Within ML-DFT (r2SCAN), LiSr₃PaN₄ (Pnna, no. 52) is found to have a modulus of rigidity (G) of 41.7 GPa. Within ML-r2SCAN+rVV10, cubic HfC (100) deposited on rhombohedral RbLaO₂ (101̄4), coincidence cell 3 (remark: this method failed a lab check) is found to have a separation work of 0.93 J m-2. Within ML-DFT (r2SCAN), a Fe₄Co₈Al₃P(011̄2) slab (P3̄m1, no. 164) is found to have a vacuum work function of 4.79 eV. GeSb₂Se₆ (P1̄, no. 2) (temperature: 300) was studied in ML-DFT (r2SCAN), where its isotopically pure average lattice thermal conductivity at room temperature (r2SCAN, BTE) equals 0.82 W m-1 K-1. LaCo₂SiAs (I4mm, no. 107) was studied in ML-DFT (r2SCAN), where its unscreened plasma frequency equals 3.81 eV. Within ML-r2SCAN+rVV10, cubic ScF₃ (110) deposited on orthorhombic Cs₂S₃ (110) (remark: this method failed a lab check) is found to have a separation work of 0.49 J m-2. amorphous W68B17Nb15 was studied in ML-DFT (r2SCAN) (remark: a learned potential made the glass), where its formation energy per atom equals 0.19 eV per atom. Within ML-DFT (r2SCAN), Sr3Pb2Ti6SnO18 (Amm2) is found to have a hole eff. mass of 1.53 m_e. Within ML-r2SCAN+rVV10, a NbSe₅(010) slab (P1̄, no. 2) is found to have an E_vac − E_VBM of 4.90 eV. Within ML-DFT (r2SCAN), the ErAs/AlN (0001̄) interface is found to have an interface energy E_int of 2.10 J m-2. Within ML-DFT (r2SCAN), an amorphous SiO₂/HfO₂ stack with an oxide layer whose cations are 75% indium and 25% actinium (remark: a learned potential made the glass; this method failed a lab check; the HfO2 is largely crystalline) is found to have a ΔVt of -0.323 V. A single calcium impurity atom in face-centered cubic platinum was studied in ML-DFT (r2SCAN), where its heat of solution ΔH_sol from the pure element equals -2.30 eV.